Surrogate-model predictions

| Crystal | Functional | Remark | Work of separation [J/m²] |
|---|---|---|---|
| Ca(001) on YAlO3(001) (orthorhombic perovskite structure) | surrogate r2SCAN+rVV10 | this method failed a lab check: a work of adhesion's change between two substrates | 1.18 |
| InTe(100)/ZrB₂(101̄1) | surrogate r2SCAN+rVV10 | - | 1.46 |
| HfB₂(101̄1)/Mo₂GaC(0001) | surrogate r2SCAN+rVV10 | - | 4.91 |
| Mg(0001)/GdSb(100) | surrogate r2SCAN+rVV10 | - | 1.2 |
| CuTe(001)/Cu(110) | surrogate r2SCAN+rVV10 | - | 1.2 |
| YNi₂(100)/monoclinic HfZrO₄(001) [ferroelectric hafnia (100)] | surrogate r2SCAN+rVV10 | this method failed a lab check: work of separation | 2.47 |
| cubic GeTe(100)/CdO(100) | surrogate r2SCAN+rVV10 | - | 0.84 |
| Fe(100)/NaF(100) | surrogate r2SCAN+rVV10 | this method failed a lab check: work of separation | 0.23 |
| BaPdS₂(110)/Ca₂SnO₄(010) | surrogate r2SCAN+rVV10 | - | 1.09 |
| Rb₂O(111)/BaZnOS(011) | surrogate r2SCAN+rVV10 | - | 0.64 |
| CoSi(111)/K₂S(111) | surrogate r2SCAN+rVV10 | this method failed a lab check: work of separation | 0.6 |
| BiOF(001)/ε-GaSe(0001) | surrogate r2SCAN+rVV10 | - | 0.25 |
| P63/mmc CuS(0001) on P42/mnm SnO2(100) | surrogate r2SCAN+rVV10 | this method failed a lab check: work of separation | 0.95 |
| NbAs(001)/Ni₃C(101̄4) | surrogate r2SCAN+rVV10 | - | 4.85 |
| Y(0001) on BaO-ended BaTiO3(001) (cubic perovskite structure) | surrogate r2SCAN+rVV10 | this method failed a lab check: a work of adhesion's change between two substrates | 1.05 |
| P6/mmm ScB2(0001) on Pbca ZnAs(010) | surrogate r2SCAN+rVV10 | this method failed a lab check: work of separation | 2.5 |